# Values estimated by a neural network

ML-r²SCAN run on LaYCu2In4 in Amm2 finished: highest plasma frequency ω_p in any direction = 3.5 eV
ML-r²SCAN run on tetragonal Cr₆Mo₂Ni₁₆Ru₈Sc₃Ta in #139 finished: E_coh per atom = 5.1 eV atom⁻¹
ML-r²SCAN+rVV10 run on orthorhombic strontium iron selenide (Sr₂FeSe₃) in #62 finished: bandgap pressure coefficient α_P = -24 meV/GPa
ML-r²SCAN+U run on orthorhombic bismuth lanthanum oxide (Bi₂La₄O₉) in #55, for T = 300 K finished: median lifetime of the phonons responsible for heat conduction = 11 ps